According to an ML model of a dielectric-dependent hybrid + spin-orbit coupling, the β-Al1.25In0.5Ga0.25O3/β-(Al0.25Ga0.75)2O3 heterojunction, pseudomorphic on β-Ga2O3(010) (remark: this method failed a lab check) has a conduction band step from the first layer to the second layer of 0.1 eV.
At the ML model of a dielectric-dependent hybrid + spin-orbit coupling level, Ba0.5Pb0.5SnO3/PbSnO3 on PbSnO3(001) (remark: this method failed a lab check) shows a conduction band step from the first layer to the second layer of 0.5 eV.
According to an ML model of a dielectric-dependent hybrid + spin-orbit coupling, the Ba0.5Sr0.5Hf0.25Ge0.75O3/BaTiO3 heterojunction, pseudomorphic on BiScO3(001) (remark: this method failed a lab check) has a conduction band step from the first layer to the second layer of -0.4 eV.
According to an ML model of a dielectric-dependent hybrid + spin-orbit coupling, the SrZr0.25Hf0.75O3/LaAl0.25Lu0.75O3 heterojunction, pseudomorphic on CaSn0.25Ti0.75O3(001) (remark: this method failed a lab check) has a conduction band step from the first layer to the second layer of 1.2 eV.